Neural-network predictions for real and hypothetical materials.

Calculations on the interface of Al$_{x}$Ga$_{1-x}$As (x = 0.9375) with GaAs$_{1-x}$P$_{x}$ (x = 0.3125) on InAs(001) with ML-HSE06 + SOC yield an estimated band gap E$_{g}$ of GaAs$_{0.6875}$P$_{0.3125}$ of 0.38 eV.
Calculations on the interface of GaSb with In$_{x}$Ga$_{1-x}$P (x = 0.8125) on GaSb(110) with ML-HSE06 + SOC yield an estimated band gap E$_{g}$ of In$_{0.8125}$Ga$_{0.1875}$P of 0.60 eV.